Task: estimate the ML-DFT (r2SCAN) result for Sc₆SnGe₂Ru₃ (P1̄, triclinic).
Answer: K_0 113 GPa

Q: What does ML-DFT (r2SCAN) give for RuH (Fm-3m)?
A: The formation energy from the elements is 0.16 eV/atom.

Q: What does ML-r2SCAN+rVV10 give for a (100)-oriented surface of Sc₃Zn₁₀Ga₄C₁₀ (I4/m, tetragonal)?
A: The surface energy σ is 1.23 J/m^2.

Q: What does ML-GW (G₀W₀@HSE06) give for Li₂HgRuO₄ (Pmn2₁, orthorhombic)?
A: The predicted electronic band gap is 2.30 eV.